README: all listed values are machine-learned estimates of what the stated method would give and should not be cited as calculations or measurements. Some random noise has been added.

The segregation energy (negative when the best interface site is more stable than a site inside the semiconductor) that ML-r2SCAN assigns to Mg substituting for Si sitting between the Ta5Si3 film and the Si (111) surface (remark: an idealized interface) is about -2.5 eV.
[ML-r2SCAN] The dopant segregation energy for the Ir/Si (001) heterointerface hosting the As_Si substitutional defect (remark: an idealized interface) is -0.8 eV.
[ML-r2SCAN] The segregation energy per dopant atom for interstitial Ag located at the Ge (001)/Zr (hcp) boundary (remark: an idealized interface) is about -2.7 eV.
The segregation energy (dopant energy at the best interface site minus that inside the semiconductor) obtained with ML-r2SCAN for substitutional Be placed at the Y3Ge5 (AlB2 type with ordered vacancies)-on-Si (111) interface (remark: an idealized interface) is -1.7 eV.
The entry for a single N atom replacing Si at the plane of contact between Sr5Si3 (relaxed from COD 8101453) and SiGe (001) (remark: an idealized interface) records the ML-r2SCAN bulk-to-interface segregation energy as -3.6 eV.
Density functional theory with ML-r2SCAN puts the segregation energy (final minus initial energy as the dopant leaves the semiconductor interior for the best interface site) for the Nb3Sn/Si (110) interface with the H interstitial (remark: an idealized interface) at about -1.5 eV.
The table lists the ML-r2SCAN dopant segregation energy (positive if the dopant prefers the semiconductor interior to every interface site) for one Bi atom in place of a host Si atom at the LaGe/SiGe (110) interface (remark: an idealized interface) as -1.4 eV.
The interfacial segregation energy for one Ga atom in place of a host Si atom at the Si (111) face beneath a layer of ErBi (remark: an idealized interface), according to ML-r2SCAN, is -0.6 eV.
ML-r2SCAN puts the interfacial segregation energy (energy at the preferred interface site, taking the semiconductor interior as zero) for the Cu interstitial in the interfacial region of amorphous Y0.9Hf0.1O1.55/SiGe3 (001) (remark: an idealized interface; a learned potential made the glass) at about -1.0 eV.
